Surrogate-model predictions for known or invented materials:

amorphous 86SiO2–14HfO2 (mol%) / ML-r2SCAN with HSE06's shift (remark: a learned potential made the glass; this method failed a lab check) / predicted Tauc bandgap Eg 6.57 eV